Estimates for ideal, clean interfaces

| formula | theory | remark | work of separation W_sep [J m⁻²] |
|---|---|---|---|
| P63mc CuI(10-10) on top of Fm-3m KI(100) | ML-predicted r2SCAN+rVV10 | - | 0.21 |
| Fm-3m Au(111) on top of Im-3m Na(100) | ML-predicted r2SCAN+rVV10 | - | 1.45 |
| P-3m1 Ti2O(0001) on top of Cmc21 Cs2S3(110) | ML-predicted r2SCAN+rVV10 | this method failed a lab check: work of separation | 1.45 |
| Al-terminated 211 MAX-structured Ti2AlN(0001)/Pt(111) interface | ML-predicted r2SCAN+rVV10 | this method has passed no lab check, and failed one on pairs that react | 5.14 |